# ML estimates (not simulated directly)

ML-r2SCAN and HSE06 run on tetragonal CrPt2C12N18 (P4_2/mnm) finished: highest polar longitudinal frequency = 2472 cm-1
ML-PBEsol+U run on triclinic SnNiF5 (P-1) finished: highest polar longitudinal frequency = 597 cm-1
ML-DFT (r2SCAN) run on tetragonal YLiOTe (P4/nmm) finished: highest polar longitudinal frequency = 569 cm-1
ML-r2SCAN+rVV10 and r2SCAN run on CsYCdTe3 (Cmcm) finished: highest polar longitudinal frequency = 185 cm-1
ML-DFT (r2SCAN) run on monoclinic Cu2KSiTeS3 (Cm) finished: highest polar longitudinal frequency = 528 cm-1
ML-r2SCAN and r2SCAN+rVV10 run on Zn5Se4S (Immm) finished: highest polar longitudinal frequency = 285 cm-1
ML-DFT (r2SCAN) run on orthorhombic SnHfS3 (Pnma) finished: highest polar longitudinal frequency = 339 cm-1
ML-r2SCAN+rVV10 and r2SCAN run on rhombohedral Rb3Y2Br9 (R-3c) finished: highest polar longitudinal frequency = 252 cm-1
ML-DFT (r2SCAN) run on hexagonal Sr4Mg3F14 (P-62m) finished: highest polar longitudinal frequency = 558 cm-1
ML-DFT (r2SCAN) run on InCrO4F (C2/m) finished: highest polar longitudinal frequency = 1064 cm-1
ML-DFT (r2SCAN) run on tetragonal Be2TeS (P-4m2) finished: highest polar longitudinal frequency = 601 cm-1
ML-DFT (r2SCAN) run on trigonal AgBeRhF6 (P-31c) finished: highest polar longitudinal frequency = 764 cm-1
ML-DFT (r2SCAN) run on tetragonal SrMg7Cu4SnS12 (P4_2nm) finished: highest polar longitudinal frequency = 420 cm-1
ML-DFT (r2SCAN) run on monoclinic Al4HfO8 (C2/m) finished: highest polar longitudinal frequency = 945 cm-1
ML-DFT (r2SCAN) run on Ca2Sb2O2S3 (Cc) finished: highest polar longitudinal frequency = 646 cm-1
ML-r2SCAN and r2SCAN+rVV10 run on triclinic barium hexathiohypodiphosphate (P-1) finished: highest polar longitudinal frequency = 631 cm-1